Calculated results with some random noise added

C on O's site next to a vacancy of O in α-Al2O3 [R-3c] was studied in approximate HSE06, where its trap depth Ec − Et (2+/+) equals 5.47 eV.